Surrogate-model predictions

[ML-r2SCAN+rVV10] Cu(111) on Sn-ended CaSnO3(010) (orthorhombic perovskite structure) (remark: this method failed a lab check: a work of adhesion's change between two substrates): work of separation = 1.6 J/m²
[ML-r2SCAN+rVV10] CrB-type NiB (010)/FeB-type TiB (001) interface: work of separation = 4.48 J/m²
[ML-r2SCAN+rVV10] P-6m2 WC(10-11) on C2/c LaNbO4(010) (remark: this method failed a lab check: work of separation): work of separation = 1.82 J/m²
[ML-r2SCAN+rVV10] Fm-3m Pt(100) on I4/mcm Cr5B3(001): work of separation = 6.48 J/m²
[ML-r2SCAN+rVV10] P-6m2 MoP(10-11) on R-3m KErTe2(10-11) (remark: this method failed a lab check: work of separation): work of separation = 0.9 J/m²
[ML-r2SCAN+rVV10] tetragonal CuAl₂ (101)/hexagonal Ti (0001) interface: work of separation = 3.6 J/m²
[ML-r2SCAN+rVV10] Fm-3m DyH2(110) on Pm-3m TbHg(110): work of separation = 1.77 J/m²
[ML-r2SCAN+rVV10] Pm-3m LiTl(100) on I41/a BaWO4(112) (remark: this method failed a lab check: work of separation): work of separation = 0.92 J/m²
[ML-r2SCAN+rVV10] R-3m RbDyO2(10-14) on Fm-3m CeO2(110): work of separation = 1.34 J/m²
[ML-r2SCAN+rVV10] P63/mmc Nb2AlC(0001) on P63/mmc Hf(0001): work of separation = 4.89 J/m²
[ML-r2SCAN+rVV10] hexagonal Hf₂S (0001)/cubic LaB₆ (111) interface: work of separation = 3.24 J/m²
[ML-r2SCAN+rVV10] Cmcm ScSi(010) on Pnnm CaBr2(110) (remark: this method failed a lab check: work of separation): work of separation = 0.45 J/m²